Rough figures, taken from calculations and perturbed at random

* A-La2O3, first-neighbour pair formed by a vacancy on the O sublattice and substitutional Si on the La site: approximate HSE06 (remark: the host may rearrange around Si_La–v_O(-3)) complex binding energy, Si_La(-1) + v_O(-2) → Si_La–v_O(-3) 1.37 eV
* B4 ZnO, single H interstitial paired with Na at a site normally held by Zn at nearest-neighbour distance: approximate HSE06 (remark: a level of Na_Zn may be missing) binding energy associated with Na_Zn(-1) + H_i(+1) → Na_Zn–H_i(0) 0.7 eV
* monoclinic HfO2, complex of S in place of one O atom and substitutional Ta on the Hf sublattice: approximate HSE06 (remark: a level of S_O–Ta_Hf may be missing) binding energy at E_F = mid-gap -0.1 eV
* zinc-blende ZnS, complex of a vacancy on the Zn site and a vacant Zn site: approximate HSE06 (remark: v_Zn–v_Zn(0) can rearrange into a lower defect; v_Zn–v_Zn can rearrange into a lower defect) pair binding energy (v_Zn(0) + v_Zn(0) → v_Zn–v_Zn(0)) 1.31 eV
* wurtzite GaN (P63mc), Li replacing a Ga atom paired with a P_N substitution: approximate HSE06 (remark: Li_Ga–P_N can rearrange into a lower defect) fixed-charge binding energy (q = -2) 0.62 eV
* monoclinic ZrO2, gallium atom occupying a zirconium site paired with a magnesium atom occupying a zirconium site: approximate HSE06 defect-pair binding energy for Ga_Zr(-1) + Mg_Zr(-2) → Ga_Zr–Mg_Zr(-3) -0.27 eV
* monoclinic Ga2O3, nearest-neighbor pair of sulfur substituting for oxygen and aluminum replacing a gallium atom: approximate HSE06 complex binding energy, Al_Ga(0) + S_O(0) → Al_Ga–S_O(0) -0.03 eV
* bixbyite Y2O3, nitrogen in place of one oxygen atom beside a Ge_Y substitution: approximate HSE06 pair binding energy at total charge +1 1.34 eV
* alpha-quartz SiO2 (P3221), S on O's site next to a vacancy of O: approximate HSE06 binding energy when E_F lies at mid-gap 0.69 eV
* h-BN (P63/mmc), B monovacancy paired with a single Si atom replacing B at nearest-neighbour distance: approximate HSE06 (remark: Si_B–v_B(-3) may not be converged; v_B can rearrange into a lower defect) complex binding energy for total charge -3 1.23 eV
* rutile SnO2, nearest-neighbor pair of a tantalum atom occupying a tin site and a fluorine atom occupying an oxygen site: approximate HSE06 binding energy with pair and constituents neutral -0.06 eV
* silicon, complex of Sn at a Si site and an O atom at an interstitial site: approximate HSE06 complex binding energy for total charge 0 -0.44 eV